## CaxPb1−xTiO3 (x = 0.5)/NaTaO3 heterojunction, (001) orientation, at the in-plane lattice constant of KTaO3
an ML model of a dielectric-dependent hybrid+SOC results
remark: this method failed a lab check
conduction band discontinuity ΔE_c (positive if higher in NaTaO3): 0.36 eV

## K2PS5 in P-1
ML-r²SCAN+rVV10 results
electron effective mass m*: 1.78 m₀

## SnTe2S6 in I4/mmm
ML-r²SCAN+rVV10 results
remark: without LO-TO splitting
highest-frequency Γ mode without LO–TO splitting: 360 cm⁻¹

## C12H24N10O8Zn in P-1
ML-r²SCAN+rVV10 results
predicted energy gap: 3.51 eV

## YZnGa3 in I4mm
ML-DFT-r2SCAN results
unscreened plasma frequency: 4.39 eV

## Li(110) (Im-3m) deposited on SrSn(001) (Cmcm), fit 3
ML-r²SCAN+rVV10 results
remark: this method failed a lab check
interfacial work of separation: 1.07 J/m^2

## Cs5Mn2Se7S3 in P4/mcc
ML-r²SCAN+rVV10 results
valence-band hole effective mass: 4.5 m₀

## KZr2N3 in Cmcm
ML-DFT-HSE06 results
predicted energy gap: 1.96 eV

## (100) ScZrOs2 surface in Fm-3m
ML-RPBE results
hydrogen adsorption energy calculated with the RPBE functional: -1.00 eV

## gallium monoxide (GaO) in R-3m
ML-r²SCAN+rVV10 results
remark: without LO-TO splitting
highest-frequency Γ mode without LO–TO splitting: 624 cm⁻¹

## amorphous Sb41Se41Te18
ML-r²SCAN+rVV10 results
remark: a learned potential made the glass
ΔE_form: -0.13 eV/atom

## ML α-In2Se3 (octahedral In down) contacted by Ag(100)
ML-r²SCAN+rVV10 results
ideal work of separation (unrelaxed): 0.91 J/m^2

## Pt3La2Co4AgO15 in P1
ML-r²SCAN+U results
unscreened plasma frequency: 0.93 eV

## Pbcm TlF(201) on R-3 CaSnF6(11-20)
ML-r²SCAN+rVV10 with HSE06 band edges results
valence band discontinuity ΔE_v (positive if higher in TlF): 4.99 eV

## ordered MgTe0.875S0.125 in F-43m
ML-r²SCAN+rVV10 results
average linear thermal expansivity at T = 300 K: 5.1 ppm/K

## GaSiPt5Rh5 in Cmmm
ML-DFT-r2SCAN results
B_0: 257 GPa

## Ac2SeO6 in Fm-3m
ML-DFT-r2SCAN results
remark: without LO-TO splitting
highest-frequency Γ mode without LO–TO splitting: 711 cm⁻¹

## Pd5SnTi in P4/mmm
ML-DFT-r2SCAN results
B_0: 169 GPa

## ScRu/GaSb(110) Schottky junction
ML-r²SCAN with HSE06 band edges results
remark: this method failed a lab check
electron Schottky barrier: 0.27 eV

## ScB2(10-11) (P6/mmm) contact on BaCO3(001) (Pnma)
ML-r²SCAN+rVV10 with HSE06 band edges results
remark: this method failed a lab check
electron Schottky barrier: 1.46 eV

## Cs4ZnSn3S9 in R3, neutral S vacancy, S-rich
ML-r²SCAN+rVV10 results
defect formation energy: 1.23 eV

## ZrTe5 bilayer
ML-r²SCAN+rVV10 results
remark: this method failed a lab check
work of adhesion: 0.270 J/m^2

## amorphous AlGaO3 on InP
ML-r²SCAN with hybrid band edges results
remark: a learned potential made the glass; this method failed a lab check
electron injection barrier: 1.48 eV

## Ti3NiIr2Zn2Pt in Cmmm
ML-DFT-r2SCAN results
unscreened plasma frequency: 2.76 eV

## V(110) deposited on wurtzite-structured ZnO(11−20)
ML-r²SCAN+rVV10 with HSE06 band edges results
electron Schottky barrier: -0.31 eV

## Zn0.9375Mg0.0625S0.125Se0.875/AlxGa1−xAs (x = 0.6875) heterojunction, (001) orientation, at the in-plane lattice constant of GaAs
ML-HSE06+SOC results
remark: this method failed a lab check
valence band discontinuity ΔE_v (positive if higher in Zn0.9375Mg0.0625S0.125Se0.875): -0.72 eV

## ordered Hg0.75Cd0.25S in I-42m, F on the S site
ML-DFT-HSE06 results
remark: further charges may be stable
(+/0) level relative to the valence band maximum: 0.82 eV

## amorphous Hf0.43Si0.31Ta0.26O2.13
ML-r²SCAN+rVV10 results
remark: a learned potential made the glass
modulus of elasticity: 95 GPa

## Tm21ZrTe31 in P312
ML-r²SCAN+rVV10 results
remark: 4f levels left out
predicted energy gap: 0.00 eV

## BiAuTeSe in Cm
ML-vdW-DF3-opt2 results
heat of formation: -0.12 eV/atom

## TiMo6Se2S6 in P63mc
ML-DFT-r2SCAN results
B_0: 85 GPa

## Zn2MgO3 in Pmmn, v_Mg migration, ion charge: 2, path: the easiest
ML-HSE06 on a learned potential's paths results
migration energy barrier: 1.73 eV